Properties predicted by machine learning for possibly hypothetical materials.

## CuAuTe in #12
ML-PBEsol results
room-temperature resistivity: 40.4 micro-ohm cm

## Li2In8H3Rh3 in #166
ML-r2SCAN results
room-temperature resistivity: 25.8 micro-ohm cm

## Sr2Ga5Pt3Rh3Au6 in #119
ML-r2SCAN results
room-temperature resistivity: 25.0 micro-ohm cm

## Sr3LaNi4 in R3m
ML-PBEsol+SOC results
room-temperature resistivity: 36.5 micro-ohm cm

## YZr2N5 in #123
ML-r2SCAN results
room-temperature resistivity: 33.4 micro-ohm cm

## NaCu2AgAs2 in Pmmm
ML-r2SCAN results
room-temperature resistivity: 28.4 micro-ohm cm

## ZrPdZn11 in #12
ML-r2SCAN results
room-temperature resistivity: 18.7 micro-ohm cm

## La4Ti15Cd2Cu3Ge9 in #160
ML-r2SCAN results
room-temperature resistivity: 142 micro-ohm cm